Output of a DFT surrogate for possibly hypothetical materials (not calculations):

- orthorhombic PdF4(100)/cubic BaSnO3(110) junction: ML-r2SCAN+rVV10 with HSE06 band edges valence offset (film less substrate) -0.7 eV
- monoclinic Sb2AsS2(20-1)/monoclinic BaTi2O5(001) junction: ML-r2SCAN+rVV10 with HSE06 band edges valence offset (film less substrate) 2.1 eV
- cubic BaSnO3(110)/monoclinic Ga2Se3(010) junction: ML-r2SCAN+rVV10 with HSE06 band edges valence offset (film less substrate) -2.4 eV
- tetragonal InGaAs2(100) [zincblende (110)]/λ-NdBO3(101) junction: ML-r2SCAN+rVV10 with HSE06 band edges (remark: 4f levels left out) valence offset (film less substrate) 3.1 eV
- cubic GaAs(100)/cubic LiI(110) junction, coincidence cell 3: ML-r2SCAN+rVV10 with HSE06 band edges valence offset (film less substrate) 1.7 eV
- Pmc21 AlGaN2(010) [wurtzite (10-10)] on P-1 Te3SeO8(001): ML-r2SCAN+rVV10 with HSE06 band edges valence offset (film less substrate) 0.5 eV
- trigonal ZrS2(0001)/orthorhombic AgCuS(001) junction: ML-r2SCAN+rVV10 with HSE06 band edges valence offset (film less substrate) -1.0 eV
- Pnma PbCl2(001) on P-3m1 BaMg2P2(0001): ML-r2SCAN+rVV10 with HSE06 band edges valence offset (film less substrate) -2.7 eV
- Imm2 SrSi6N8(100) on F-43m SiC(111)B, fit 2: ML-r2SCAN+rVV10 with HSE06 band edges valence offset (film less substrate) -0.9 eV
- R-3c LaAlO3(10-14) on Pnma MoO3(100): ML-r2SCAN+rVV10 with HSE06 band edges valence offset (film less substrate) 2.0 eV
- tetragonal CuAlSe2(101)/tetragonal MnF2(101) junction: ML-r2SCAN+rVV10 with HSE06 band edges valence offset (film less substrate) 1.9 eV
- tetragonal AlGaAs2(001) [zincblende (100)]/tetragonal CuGaS2(101) junction: ML-r2SCAN+rVV10 with HSE06 band edges valence offset (film less substrate) 0.6 eV
- h-YInO3(11-20)/hexagonal Ba4Ta2O9(0001) junction, coincidence cell 2: ML-r2SCAN+rVV10 with HSE06 band edges valence offset (film less substrate) -0.5 eV
- cubic GeTe(111)/trigonal La2O3(01-11) junction: ML-r2SCAN+rVV10 with HSE06 band edges valence offset (film less substrate) 2.9 eV
- tetragonal Ga2AsP(100) [zincblende (110)]/hexagonal WS2(0001) junction: ML-r2SCAN+rVV10 with HSE06 band edges valence offset (film less substrate) 0.1 eV
- cubic Mg2Ge(111)/tetragonal SnO2(100) junction: ML-r2SCAN+rVV10 with HSE06 band edges valence offset (film less substrate) 3.5 eV